bilayer As2O3 by ML-r²SCAN+rVV10 (remark: this method failed a lab check) => separation work 0.285 J m-2
2L-WO2Br2 by ML-r²SCAN+rVV10 (remark: this method failed a lab check) => separation work 0.236 J m-2